Al6MgMn8O32V3 (P-1); ML-r2SCAN+U; effective mass of a hole (m*h) 8.7 m_0
AsCl6KMn (P312); ML-HSE06; electronic contribution to the dielectric constant 3.09
Zn3(AsO4)2·8H2O (C2/m); ML-r2SCAN+rVV10; estimated band gap 4.02 eV
Si(100)–Ni4B3 interface, with Zn segregated at the interface; ML-r2SCAN with HSE06 band edges (remark: this method failed a lab check); electron Schottky barrier 0.55 eV
AcScO3 (actinium scandium oxide) (Pnma), (121)-oriented surface; ML-r2SCAN; ionization energy 5.91 eV
S6Sc2TeTl2 (C2/m); ML-r2SCAN+rVV10; CBM effective mass 0.71 m_0
tetragonal SrGa4(112)/orthorhombic Ba2ZnAs2(010) stack; ML-r2SCAN+rVV10 with HSE06 band edges (remark: this method failed a lab check); electron Schottky barrier 0.37 eV
ZrCu4P2 (P42/mnm), (201) surface; ML-r2SCAN; γ_surf 1.31 J m⁻²